Estimated by a model fitted to DFT

[ML-estimated r2SCAN+rVV10] HfH₂(101) with a Cr(100) overlayer: ideal work of separation (W_sep) = 2.82 J m-2
[ML-estimated r2SCAN+rVV10] Mn₂Au(110) with a TaB₂(0001) overlayer: ideal work of separation (W_sep) = 4 J m-2
[ML-estimated r2SCAN+rVV10] Zr-terminated CaZrO₃(010) with a Cr(110) overlayer (remark: this method failed a lab check: a work of adhesion's change between two substrates): separation work = 1.91 J m-2
[ML-estimated r2SCAN+rVV10] RuO₂(110) with a Cs(110) overlayer: ideal work of separation (W_sep) = 1.51 J m-2